Machine-learning estimates, not calculations

4H-SiC (space group P63mc), As on Si's site next to Se on C's site / ML-HSE06 / binding energy (positive if they attract) (Fermi level at mid-gap) -1.21 eV
monoclinic HfO2 (space group P21/c), Br on O's site next to Sc on Hf's site / ML-HSE06 / stabilization energy of the pair in Br_O(+3) + Sc_Hf(-1) → Br_O–Sc_Hf(+2) 1.41 eV
α-Al2O3, first-neighbour pair formed by the F_i defect and Ni on the Al sublattice / estimated HSE06 / defect-pair binding energy for Ni_Al(+1) + F_i(+1) → Ni_Al–F_i(+2) 0.13 eV
bixbyite In2O3, single O vacancy paired with a single S atom replacing O at nearest-neighbour distance / ML-estimated HSE06 (remark: shallow levels aren't counted) / E(+4/+2) − E_VBM 0.95 eV